Rough figures, taken from calculations and perturbed at random

Within approximate HSE06, As on N's site next to C on N's site in wurtzite GaN [P63mc] is found to have a Fermi-level-dependent binding energy at the conduction band's bottom of 0.31 eV. A complex of the C_O substitutional defect and Ga substituting for Si at nearest-neighbour separation in quartz (SiO2) [P3221] was studied in approximate HSE06 (remark: C_O–Ga_Si(+1) has rearranged away from the named sites; C_O–Ga_Si can rearrange into a lower defect), where its pair binding energy (C_O(+2) + Ga_Si(-1) → C_O–Ga_Si(+1)) equals 4.35 eV. Within approximate HSE06, Ga on Si's site next to Ga on Si's site in 4H-SiC [P63mc] is found to have a binding energy (positive if they attract) (Ga_Si(-1) + Ga_Si(0) → Ga_Si–Ga_Si(-1)) of 0.04 eV.